Note: every value here is a machine-learned estimate of the named method's result; none was calculated or measured. Some random noise has been added.

For the segregation energy (final minus initial energy as the dopant leaves the semiconductor interior for the best interface site) of one Ni atom in an interstitial position at the interface of Si(111) with an overlayer of Zn (remark: an idealized interface), ML-estimated r2SCAN yields -1.5 eV.
Question: For the phosphorus-cobalt pair (P_{O}–Co_{i}) in monoclinic hafnium zirconate (Pc, no. 7, ordered alloy), what is the pairing energy for neutral defects (energy released on pairing) in ML-estimated HSE06? Answer: 3.7 eV.
Entry for an extra Ag atom between lattice sites at the interface that Si(110) forms with In (remark: an idealized interface): ML-estimated r2SCAN bulk-to-interface segregation energy = -2.5 eV.
According to ML-estimated r2SCAN, the work of adhesion (energy per area to part the interface into relaxed surfaces, leaving the impurity where the energy is lower) for Sc(0001) in contact with B-terminated HfB2(0001) (aluminium diboride type) across an interface containing 11.8 atoms of B per square nanometre (remark: not checked against measurements) equals about 3.9 J m⁻².
Within the ML-estimated HSE06 approximation, the interstitial trapping energy for one Nb atom in an interstitial position trapped by a vacancy with one Te on neighbouring lattice sites in diamond-cubic Ge (remark: all defects neutral) takes the value 2.6 eV.
With exchange and correlation described by ML-estimated r2SCAN, the interface segregation energy (referenced to the dopant inside the semiconductor, negative if the best interface site attracts it) for S at a site normally held by Ge at the buried interface of TaNi2Ga-covered Ge(001) (remark: an idealized interface) is -1.8 eV.
Our ML-estimated r2SCAN estimate of the interface segregation energy for substitutional Bi at the buried interface of ScSi-covered Si(111) (remark: an idealized interface) is -1.6 eV.
The value we adopt for the ML-estimated HSE06 binding energy (positive if they attract) (between neutral defects) of substitutional Fe on the La site paired with substitutional Se on the O site in A-lanthanum(III) oxide is 0.9 eV.
With the ML-estimated r2SCAN functional, the impurity-modified work of separation for the Sr(001)/TiC(001) (rock salt type) boundary decorated with 7.1e14 O atoms per square centimetre (remark: not checked against measurements) works out to 0.0 J m⁻².
With exchange and correlation described by ML-estimated r2SCAN, the segregation energy (final minus initial energy as the dopant leaves the semiconductor interior for the best interface site) for the Se_Si substitutional defect at an interface site in the EuSi2/SiGe(001) stack (remark: an idealized interface) is -0.8 eV.
In the case of a single Sb atom replacing Si at the interface that SiGe(110) forms with Pt3Si (remark: an idealized interface), the segregation energy (negative when the best interface site is more stable than a site inside the semiconductor) from ML-estimated r2SCAN is -0.8 eV.
Estimated interfacial work of separation (both surfaces relaxed, impurity retained by the one that binds it more strongly) for Pt(001)/IrO2(110) (rutile type) with B at a coverage of 2/3 ML between film and substrate (remark: this method has passed no lab check, and failed one on pairs that react) (ML-estimated r2SCAN+rVV10): 3.2 J m⁻².
With ML-estimated HSE06, the pair binding energy (isolated defects minus complex) for neutral pair from neutral constituents for a zirconium–phosphorus defect pair (Zr_i–P_Hf) in zircon-type HfSiO4 is 6.1 eV.
The ML-estimated r2SCAN prediction for the dopant segregation energy (best interface site relative to the semiconductor interior, negative if the interface is preferred) of substitutional Ga located at the SiGe(001)/amorphous Nb0.9Ti0.1O2.45 boundary (remark: an idealized interface; a learned potential made the glass) is -1.1 eV.
